Surrogate-model predictions

ML-estimated hybrid DFT (HSE06) predicts that Cu on Hf's site next to Mg on Hf's site in monoclinic HfO2 (P21/c) (remark: shallow levels aren't counted) has an ε(+1/0) − E$_v$ of 0.49 eV. estimated hybrid DFT (HSE06) gives the $\mathrm{Li_{i}}$-$\mathrm{Cd_{Al}}$ complex in corundum (Al$_2$O$_3$) (remark: shallow levels aren't counted) an ε(0/-2) − E$_v$ of 7.76 eV. estimated hybrid DFT (HSE06) gives the $\mathrm{Y_{Al}}$-$\mathrm{Fe_{Al}}$ complex in w-AlN (remark: shallow levels aren't counted) an ε(+1/0) − E$_v$ of 0.55 eV. ML-predicted hybrid DFT (HSE06) gives Be on Hf's site next to Sc on Hf's site in HfZrO4 (Pc) (an ordered alloy) (remark: shallow levels aren't counted) an ε(-1/-3) − E$_v$ of 1.77 eV. estimated hybrid DFT (HSE06) predicts that Li on Ga's site next to interstitial O in β-Ga2O3 (C2/m) (remark: shallow levels aren't counted) has an ε(+2/+1) − E$_v$ of 0.85 eV. surrogate hybrid DFT (HSE06) gives the $\mathrm{Fe_{Si}}$-$\mathrm{As_{Si}}$ complex in low quartz (O$_2$Si) (remark: shallow levels aren't counted) an ε(0/-2) − E$_v$ of 5.34 eV. ML-estimated hybrid DFT (HSE06) predicts that Y on Ga's site next to interstitial Ga in wurtzite GaN (P63mc) (remark: shallow levels aren't counted) has an ε(+1/-1) − E$_v$ of 3.1 eV.